Estimates for ideal, clean interfaces

1. film of monoclinic Hf2Te(100) on cubic Nb3Pt(110): ML-estimated r2SCAN+rVV10 W_sep 2.96 J m⁻²
2. Fm-3m La(100) on Pm-3m ZrIr3(111): ML-estimated r2SCAN+rVV10 W_sep 3.63 J m⁻²
3. Co(0001)–anti-rutile-type Ti2N(111) interface: ML-estimated r2SCAN+rVV10 (remark: this method has passed no lab check, and failed one on pairs that react) W_sep 3.65 J m⁻²
4. film of cubic VH2(111) on chalcopyrite AgAlTe2(101): ML-estimated r2SCAN+rVV10 (remark: this method failed a lab check: work of separation) W_sep 0.63 J m⁻²
5. film of B20 PdGa(100) on trirutile ZnSb2O6(100): ML-estimated r2SCAN+rVV10 (remark: this method failed a lab check: work of separation) W_sep 1.57 J m⁻²
6. film of tetragonal NbTe4(110) on CrB-type TaB(111): ML-estimated r2SCAN+rVV10 W_sep 1.72 J m⁻²
7. film of A15 Nb3Au(111) on cubic Na2Se(111): ML-estimated r2SCAN+rVV10 (remark: this method failed a lab check: work of separation) W_sep 0.97 J m⁻²
8. P63/mmc Ru(0001) on Pm-3n V3Sn(100): ML-estimated r2SCAN+rVV10 W_sep 4.63 J m⁻²
9. Sr(001)–rock salt-type CaO(110) interface: ML-estimated r2SCAN+rVV10 (remark: this method failed a lab check: a work of adhesion's change between two substrates) W_sep 1.1 J m⁻²
10. Na(110)–tungsten carbide-type MoC(10−11) interface: ML-estimated r2SCAN+rVV10 (remark: this method has passed no lab check, and failed one on pairs that react) W_sep 1.32 J m⁻²
11. film of hexagonal HfB2(11-20) on PbFCl-type LaSF(101): ML-estimated r2SCAN+rVV10 (remark: this method failed a lab check: work of separation) W_sep 1.73 J m⁻²
12. film of 1T-PtTe2(0001) on orthorhombic W2C(101): ML-estimated r2SCAN+rVV10 W_sep 2.21 J m⁻²
13. film of pyrite-type CuS2(110) on fcc Au(100): ML-estimated r2SCAN+rVV10 W_sep 1.14 J m⁻²
14. film of tetragonal RbN3(112) on tetragonal BaTiO3(100): ML-estimated r2SCAN+rVV10 W_sep 0.73 J m⁻²
15. film of hexagonal TiB2(0001) on orthorhombic GeF2(101): ML-estimated r2SCAN+rVV10 (remark: this method failed a lab check: work of separation) W_sep 3.26 J m⁻²
16. P63/mmc NiSb(10-10) on Fm-3m LaN(100): ML-estimated r2SCAN+rVV10 (remark: this method failed a lab check: work of separation) W_sep 1.18 J m⁻²
17. film of tetragonal Ga2AsP(112) [zincblende (110)] on zinc-blende BeTe(110): ML-estimated r2SCAN+rVV10 W_sep 1.5 J m⁻²
18. film of cubic BaMoO3(111) on rhombohedral Sb(0001): ML-estimated r2SCAN+rVV10 W_sep 1.33 J m⁻²
19. Pnma TiB(101) on Immm Nb3B4(001): ML-estimated r2SCAN+rVV10 W_sep 4.01 J m⁻²
20. film of B2 ErMg(111) on trigonal Rb2PtC2(11-20): ML-estimated r2SCAN+rVV10 (remark: this method failed a lab check: work of separation) W_sep 1.49 J m⁻²
21. film of delafossite PtCoO2(0001) on C15 PrMg2(111): ML-estimated r2SCAN+rVV10 W_sep 5.35 J m⁻²
22. film of β-ZrMo2O8(20-1) on rhombohedral SmSI(0001): ML-estimated r2SCAN+rVV10 W_sep 0.28 J m⁻²
23. Ce(001)–B-ended CuAl2-type W2B(001) interface: ML-estimated r2SCAN+rVV10 (remark: this method has passed no lab check, and failed one on pairs that react) W_sep 3.69 J m⁻²
24. film of tetragonal Ta2Se(001) on β′-TaRu(110): ML-estimated r2SCAN+rVV10 W_sep 1.52 J m⁻²